README: all listed values are machine-learned estimates of what the stated method would give and should not be cited as calculations or measurements. Some random noise has been added.

Note that the ML-r²SCAN interfacial segregation energy for an interface between tungsten and silicon (110) containing a single platinum interstitial (remark: an idealized interface) is -2.3 eV.
Next is Ru_Si–Bi_Si in Si-I, where ML-HSE puts the binding energy (positive if they attract) (between neutral defects) at 1.1 eV.
According to ML-HSE, the binding energy (positive if they attract) (between neutral defects) for the cadmium–platinum complex (Cd$_{Ga}$–Pt$_{i}$) in zinc-blende gallium monoarsenide equals 1.4 eV.
For the interface between palladium (001) and W-terminated CuAl2-type ditungsten boride (001) containing 1.3e15 atoms/cm² of oxygen (remark: not checked against measurements), the ML-r²SCAN relaxed work of separation (impurity left on the energetically preferred surface) is 0.9 J m⁻².
Note on one iron atom in an interstitial position at an interface site in the Y0.8Ta0.2O1.7/SiGe3 (001) stack (remark: an idealized interface; a learned potential made the glass): bulk-to-interface segregation energy with ML-r²SCAN is -0.74 eV.
If ML-HSE is used for the (Cd_Si–Mg_Si) defect complex in diamond cubic silicon, the resulting complex binding energy (neutral pair from neutral constituents, energy released on pairing) is about 1.1 eV.
